Lab notebook, p. 12: Ga$_{2}$Nb, ML-estimated elastic constant C13 = 67 GPa